# A fitted model's guesses

compound & symmetry & method & estimated band gap [eV] \\
\hline
Na7O2At3 & I4/mmm & ML-r2SCANh & 3.12 \\